{"compound": "BaZr0.75Ti0.25O3/BaTiO3 on KTaO3(001)", "method": "an ML model of a dielectric-dependent hybrid + spin-orbit coupling", "remark": "this method failed a lab check", "hole barrier from the first layer into the second [eV]": -0.52}
{"compound": "Ga3ZnZr2", "space_group": "Cm, monoclinic", "method": "ML-r2SCAN", "plasma frequency [eV]": 3.52}
{"compound": "BaCa2S9Sn3", "space_group": "P-1, triclinic", "method": "ML-r2SCAN and r2SCAN+rVV10", "static dielectric constant": 12.9}
{"compound": "BaHgCdAs2", "space_group": "Pnma", "method": "ML-HSE06+D3", "formation energy [eV per atom]": -0.63}
{"compound": "bilayer AsSeO4(OH)", "method": "ML-r2SCAN+rVV10", "remark": "this method failed a lab check", "work of separation [J/m²]": 0.295}
{"compound": "Ga4Ge2Mg13O28Sb2", "space_group": "C2/m, monoclinic", "method": "ML-r2SCAN+U", "bulk modulus [GPa]": 156}
{"compound": "Al0.5625Ga0.4375Sb/Si0.25Ge0.75 interface grown on Si(001)", "method": "ML-HSE06 + spin-orbit coupling", "remark": "this method failed a lab check", "electron barrier from the first layer into the second [eV]": 0.21}
{"compound": "NiO6RhSr2", "space_group": "I4/m, tetragonal", "method": "ML-HSE06", "electronic permittivity": 8.4}
{"compound": "CuIn12Li6", "space_group": "R-3, rhombohedral", "method": "ML-r2SCAN+rVV10", "formation energy [eV per atom]": -0.17}
{"compound": "alpha-aluminium", "system": "dilute solid solution of indium", "method": "ML-r2SCAN", "heat of solution from its element [eV]": 0.82}
{"compound": "C2N2Ti3Zr3", "space_group": "Pnma, orthorhombic", "method": "ML-r2SCAN", "formation energy [eV per atom]": -1.30}
{"compound": "ZrNiAgRh", "space_group": "Im-3m", "method": "ML-r2SCAN", "formation energy [eV per atom]": -0.39}